# Output of a DFT surrogate for materials that may not exist (not calculations)

When PdCs₂S (space group Cmcm) is calculated with ML-r2SCAN+rVV10, the static dielectric constant is 10.2. When InK₃P₂ (space group Ibam) is calculated with ML-DFT-HSE06, the static dielectric constant is 12.1. When Mn₃WP₆O₂₄ (space group R3) is calculated with ML-r2SCAN+U, the static dielectric constant is 11.3. We ran ML-r2SCAN+U on CoMgGe₂O₆ (space group P2₁/c) and found that its static dielectric constant is 8.7. When Sr2Ir7O16 (space group R-3) is calculated with ML-DFT-r2SCAN, the static dielectric constant is 21.9. We ran ML-r2SCAN+U and HSE06 on CsScF₄·2H₂O (space group C2/c) and found that its static dielectric constant is 7.1. We ran ML-DFT-HSE06 on GeTi₃O₈ (space group P2) and found that its static dielectric constant is 43.0. When TaAgS₃ (space group Pnma) is calculated with ML-DFT-r2SCAN, the static dielectric constant is 24.5. When Li₂GeSe₂Te (space group Cmc2₁) is calculated with ML-r2SCAN and r2SCAN+rVV10, the static dielectric constant is 8.5. When MgZn3Se4 (space group P-43m) is calculated with ML-DFT-r2SCAN, the static dielectric constant is 8.8. When ZrMgBa₂S₅ (space group Cmc2₁) is calculated with ML-r2SCAN and r2SCAN+rVV10, the static dielectric constant is 23.8. When InHgLiF₆ (space group P4₂nm) is calculated with ML-r2SCAN+U and HSE06, the static dielectric constant is 8.1. We ran ML-DFT-r2SCAN on In₄Bi₂O₉ (space group Pbam) and found that its static dielectric constant is 15.4. When Mo₂Ni₂CaPb₃O₁₂ (space group P1) is calculated with ML-r2SCAN+U and HSE06, the static dielectric constant is 43.6. We ran ML-DFT-r2SCAN on InAs4N7 (space group Pmn21) and found that its static dielectric constant is 16.8. When HgCaTe₂ (space group R3̄m) is calculated with ML-r2SCAN and r2SCAN+rVV10, the static dielectric constant is 9.9. We ran ML-r2SCANh on Ba2Bi2O5 (space group P21/c) and found that its static dielectric constant is 32.6. When WInSr₂O₆ (space group P2₁/c) is calculated with ML-r2SCAN+U and HSE06, the static dielectric constant is 20.3. We ran ML-r2SCAN+U and HSE06 on WCrGaO₆ (space group P3̄1c) and found that its static dielectric constant is 24.3. When PbCa₂Si₂O₇ (space group P4̄2₁m) is calculated with ML-r2SCAN+U, with HSE06's ε∞, the static dielectric constant is 14.2. When Cs3K5Th3ScF23 (space group P43212) is calculated with ML-DFT-r2SCAN, the static dielectric constant is 8.1. When strontium cyanamide (space group Pnnm) is calculated with ML-r2SCAN+rVV10, the static dielectric constant is 7.4. When K₃CsSb₂O₅ (space group Cm) is calculated with ML-r2SCANh, the static dielectric constant is 7.7. When Gd₃LaK₄O₈ (space group P3̄) is calculated with ML-r2SCAN and HSE06, the static dielectric constant is 16.5. When V₅Li₃O₁₀ (space group P1̄) is calculated with ML-r2SCAN+U and HSE06, the static dielectric constant is 18.0. When WVSr₂O₆ (space group C2/m) is calculated with ML-r2SCAN+U and HSE06, the static dielectric constant is 24.0. When CuCsS (space group C2) is calculated with ML-r2SCAN and HSE06, the static dielectric constant is 6.48. When CaMg4Cd3O8 (space group Pna21) is calculated with ML-DFT-r2SCAN, the static dielectric constant is 8.2. When ordered Mg₀.₂₅Cd₀.₇₅S (space group P4̄3m) is calculated with ML-DFT-r2SCAN, the static dielectric constant is 8.2. We ran ML-DFT-r2SCAN on TaTmSr₂O₆ (space group P6₃/mmc) and found that its static dielectric constant is 29.4. When SnP₂S₆F₂ (space group P3̄) is calculated with ML-r2SCAN and r2SCAN+rVV10, the static dielectric constant is 7.2. When Zn₂KCl₅ (space group P2₁/m) is calculated with ML-r2SCAN+rVV10, the static dielectric constant is 6.54.